A fitted model's guesses for real and hypothetical materials (not simulated directly):

sinoite (Si2ON2), at T = 300 K | ML-DFT-r2SCAN | phonon frequency below which 50% of the heat is carried 121 cm⁻¹
Zr12Sc6Co4AsSe10 (space group No. 160) | ML-DFT-r2SCAN | energetic preference for ferromagnetism over the lowest-lying alternative ordering -1 meV per magnetic atom
CoGa2In (space group No. 63) | ML-DFT-r2SCAN | stiffness coefficient c44 44.9 GPa
Rb2ScTe3 (space group Cmcm) | ML-r²SCAN+rVV10 | hole DOS effective mass 2.42 m₀
Y4TeW4Se3O26 (space group I-4m2) | ML-DFT-r2SCAN | r2SCAN E_g w/o SOC 3.08 eV
In2Au3Sb (space group No. 69) | ML-DFT-r2SCAN | quasi-static Q_LSPR (−ε_1/ε_2) at 633 nm 0.97
Ba4Ga6O13 (space group Iba2), (100) surface, from the bulk band edges | ML-DFT-HSE06 | electron affinity χ 2.40 eV
Sr9La2TiPd7 (space group No. 187) | ML-DFT-r2SCAN | absorptive part of the interband relative permittivity at 3 eV 6.63
Na4Zr2Se3S3 (space group No. 15) | ML-r²SCAN+rVV10 | vibrational Helmholtz free energy at 100 K 27.0 meV per atom
FAgIn (space group No. 62) | ML-DFT-r2SCAN | spectral reflectance R(λ) at 633 nm 51.4 %
FeSi7Ag25O34 (space group No. 194), neutral O vacancy (V_O) | ML-DFT-r2SCAN | change in net magnetic moment per vacancy -0.025 μB
MgZnIr4Ga2 (space group P4/mmm) | ML-DFT-r2SCAN | spin polarization of the current 10 %